Formula; Symmetry; Theory; Remark; Result
Be2CdO2Se6TeZn6; #63; ML-HSE06; -; estimated band gap 2.14 eV
NaCl-type ErAs(100) contact to hexagonal CdS(0001)A; -; ML-r2SCAN+rVV10 with HSE06 band edges; "this method failed a lab check; 4f levels left out"; electron barrier 0.51 eV